Si₁₋ₓGeₓ (x = 0.25)/Si₀.₀₉₃₇₅Ge₀.₈₄₃₇₅Sn₀.₀₆₂₅ heterojunction on a (110) Ge substrate | ML-HSE06+SOC (remark: this method failed a lab check) | valence band offset ΔEv (positive if lower in Si₀.₀₉₃₇₅Ge₀.₈₄₃₇₅Sn₀.₀₆₂₅) -0.5 eV
Al₀.₈₁₂₅Ga₀.₁₈₇₅As₀.₈₇₅P₀.₁₂₅/AlAs₁₋ₓPₓ (x = 0.125) heterojunction on a (110) InAs₀.₀₂₅P₀.₉₇₅ substrate | ML-HSE06+SOC (remark: this method failed a lab check) | valence band offset ΔEv (positive if lower in AlAs₀.₈₇₅P₀.₁₂₅) 0.1 eV
GaAs0.75Sb0.25/Si on InP(001) | ML-HSE06+SOC (remark: this method failed a lab check) | valence band offset ΔEv (positive if lower in Si) 0.2 eV
GaAs₀.₃₁₂₅P₀.₅₆₂₅Sb₀.₁₂₅/germanium heterojunction on a (110) Si₀.₈₇₅Sn₀.₁₂₅ substrate | ML-HSE06+SOC (remark: this method failed a lab check) | valence band offset ΔEv (positive if lower in Ge) -0.7 eV
CdₓMg₁₋ₓS (x = 0.3125)/silicon heterojunction on a (001) Zn₀.₇₅Cd₀.₂₅Se substrate | ML-HSE06+SOC (remark: this method failed a lab check) | valence band offset ΔEv (positive if lower in Si) -1.9 eV
Al₀.₆₂₅Ga₀.₃₇₅As₀.₅Sb₀.₅/Zn₀.₅Mg₀.₅S₀.₂₅Te₀.₇₅ heterojunction on a (110) GaSb substrate | ML-HSE06+SOC (remark: this method failed a lab check) | valence band offset ΔEv (positive if lower in Zn₀.₅Mg₀.₅S₀.₂₅Te₀.₇₅) 0.9 eV
AlₓGa₁₋ₓP (x = 0.375)/AlₓGa₁₋ₓAs (x = 0.625) heterojunction on a (001) GaP substrate | ML-HSE06+SOC (remark: this method failed a lab check) | valence band offset ΔEv (positive if lower in Al₀.₆₂₅Ga₀.₃₇₅As) -0.6 eV
Cd₀.₃₇₅Mg₀.₆₂₅S₀.₀₆₂₅Te₀.₉₃₇₅/Zn₀.₃₁₂₅Cd₀.₁₈₇₅Mg₀.₅Te heterojunction on a (001) Zn₀.₁₂₅Cd₀.₈₇₅Te substrate | ML-HSE06+SOC (remark: this method failed a lab check) | valence band offset ΔEv (positive if lower in Zn₀.₃₁₂₅Cd₀.₁₈₇₅Mg₀.₅Te) -0.1 eV
HgₓMg₁₋ₓTe (x = 0.375)/cadmium telluride heterojunction on a (110) CdTe substrate | ML-HSE06+SOC (remark: this method failed a lab check) | valence band offset ΔEv (positive if lower in CdTe) -0.2 eV
InₓAl₁₋ₓN (x = 0.0625)/Mg₀.₁₂₅Cd₀.₁₂₅Zn₀.₇₅O heterojunction on a (101̄0) GaN substrate | ML-HSE06+SOC (remark: this method failed a lab check) | valence band offset ΔEv (positive if lower in Mg₀.₁₂₅Cd₀.₁₂₅Zn₀.₇₅O) -0.5 eV
AlₓGa₁₋ₓAs (x = 0.375)/In₀.₆₂₅Ga₀.₃₇₅As₀.₄₃₇₅Sb₀.₅₆₂₅ heterojunction on a (001) AlAs₀.₅₅Sb₀.₄₅ substrate | ML-HSE06+SOC (remark: this method failed a lab check) | valence band offset ΔEv (positive if lower in In₀.₆₂₅Ga₀.₃₇₅As₀.₄₃₇₅Sb₀.₅₆₂₅) -0.7 eV
Si₁₋ₓGeₓ (x = 0.6875)/Si₁₋ₓGeₓ (x = 0.40625) heterojunction on a (001) Si substrate | ML-HSE06+SOC (remark: this method failed a lab check) | valence band offset ΔEv (positive if lower in Si₀.₅₉₃₇₅Ge₀.₄₀₆₂₅) 0.3 eV
GaAs₁₋ₓPₓ (x = 0.125)/In₀.₅Al₀.₅As₀.₆₈₇₅P₀.₃₁₂₅ heterojunction on a (001) AlAs₀.₈₁₂₅Sb₀.₁₈₇₅ substrate | ML-HSE06+SOC (remark: this method failed a lab check) | valence band offset ΔEv (positive if lower in In₀.₅Al₀.₅As₀.₆₈₇₅P₀.₃₁₂₅) 0.4 eV
Hg₀.₆₂₅Zn₀.₃₇₅S₀.₈₁₂₅Te₀.₁₈₇₅/MgₓCd₁₋ₓS (x = 0.0625) heterojunction on a (001) Zn₀.₀₆₂₅Cd₀.₉₃₇₅S substrate | ML-HSE06+SOC (remark: this method failed a lab check) | valence band offset ΔEv (positive if lower in Mg₀.₀₆₂₅Cd₀.₉₃₇₅S) 0.8 eV
Si₁₋ₓGeₓ (x = 0.09375)/Si₀.₈₇₅Ge₀.₀₃₁₂₅Sn₀.₀₉₃₇₅ heterojunction on a (001) Si₀.₂₅Ge₀.₇₅ substrate | ML-HSE06+SOC (remark: this method failed a lab check) | valence band offset ΔEv (positive if lower in Si₀.₈₇₅Ge₀.₀₃₁₂₅Sn₀.₀₉₃₇₅) -0.1 eV
In₀.₂₅Ga₀.₇₅As₀.₇₅Sb₀.₂₅/gallium arsenide heterojunction on a (001) GaAs substrate | ML-HSE06+SOC (remark: this method failed a lab check) | valence band offset ΔEv (positive if lower in GaAs) 0.5 eV
In₀.₀₆₂₅Al₀.₅Ga₀.₄₃₇₅As/gallium arsenide heterojunction on a (110) In₀.₃₇₅Ga₀.₆₂₅As substrate | ML-HSE06+SOC (remark: this method failed a lab check) | valence band offset ΔEv (positive if lower in GaAs) -0.3 eV
In₀.₁₂₅Ga₀.₈₇₅As₀.₂₅Sb₀.₇₅/In₀.₂₅Al₀.₇₅As₀.₄₃₇₅Sb₀.₅₆₂₅ heterojunction on a (001) InP substrate | ML-HSE06+SOC (remark: this method failed a lab check) | valence band offset ΔEv (positive if lower in In₀.₂₅Al₀.₇₅As₀.₄₃₇₅Sb₀.₅₆₂₅) 0.5 eV
ZnₓCd₁₋ₓS (x = 0.4375)/Al₀.₇₅Ga₀.₂₅As₀.₅P₀.₅ heterojunction on a (001) GaAs substrate | ML-HSE06+SOC (remark: this method failed a lab check) | valence band offset ΔEv (positive if lower in Al₀.₇₅Ga₀.₂₅As₀.₅P₀.₅) -1.0 eV
GaAs₁₋ₓPₓ (x = 0.875)/AlₓGa₁₋ₓAs (x = 0.4375) heterojunction on a (110) GaAs substrate | ML-HSE06+SOC (remark: this method failed a lab check) | valence band offset ΔEv (positive if lower in Al₀.₄₃₇₅Ga₀.₅₆₂₅As) 0.0 eV
InₓAl₁₋ₓP (x = 0.25)/Al₀.₃₇₅Ga₀.₆₂₅As₀.₆₈₇₅P₀.₃₁₂₅ heterojunction on a (110) In₀.₈₇₅Al₀.₁₂₅As substrate | ML-HSE06+SOC (remark: this method failed a lab check) | valence band offset ΔEv (positive if lower in Al₀.₃₇₅Ga₀.₆₂₅As₀.₆₈₇₅P₀.₃₁₂₅) -0.4 eV
Zn0.875Mg0.125Se/ZnS0.4375Te0.5625 on GaAs(001) | ML-HSE06+SOC (remark: this method failed a lab check) | valence band offset ΔEv (positive if lower in ZnS₀.₄₃₇₅Te₀.₅₆₂₅) -0.8 eV
aluminum arsenide/Al₀.₁₈₇₅Ga₀.₈₁₂₅As₀.₇₅Sb₀.₂₅ heterojunction on a (110) Ge substrate | ML-HSE06+SOC (remark: this method failed a lab check) | valence band offset ΔEv (positive if lower in Al₀.₁₈₇₅Ga₀.₈₁₂₅As₀.₇₅Sb₀.₂₅) -0.9 eV
AlAs₁₋ₓPₓ (x = 0.75)/Zn₀.₅Mg₀.₅Se₀.₆₂₅Te₀.₃₇₅ heterojunction on a (001) InP substrate | ML-HSE06+SOC (remark: this method failed a lab check) | valence band offset ΔEv (positive if lower in Zn₀.₅Mg₀.₅Se₀.₆₂₅Te₀.₃₇₅) 0.2 eV